Surrogate-model predictions

## Pm-3m LaZn(110) on I-42d ZnGeP2(100)
estimated r²SCAN+rVV10 results
remark: this method failed a lab check: work of separation
interfacial work of separation: 2.31 J/m2

## F-43m ZnSe(111)A on P63/mmc GaSe(0001)
estimated r²SCAN+rVV10 results
interfacial work of separation: 0.23 J/m2